Estimates, from a fitted model

Columns: ML-estimated high-frequency relative permittivity; ML-estimated band gap [eV]; ML-estimated formation enthalpy [eV per atom]; ML-estimated static dielectric constant ε_s
Bi1.2Tb0.8Te3 [R-3m, no. 166] | 20.9 0.24 -0.71 60
Ni2Zn2Co12O22 | 6.3 1.6 -1.3 10.6
Dy2O7Zr2 | 4.23 4.8 -3.8 34.6
Ag0.03Cs0.97F | 2.12 7.5 -2.8 7.9
GdGaSe3 [Pnma, no. 62] | 7.5 1.8 -1.4 15.3
MgDy2Se4 | 5.5 2.5 -1.9 12.0
Y3SF7 | 2.94 5.2 -4.1 10.8
ScBr3 [Pm-3m, no. 221] | 3.77 3.9 -2.0 7.9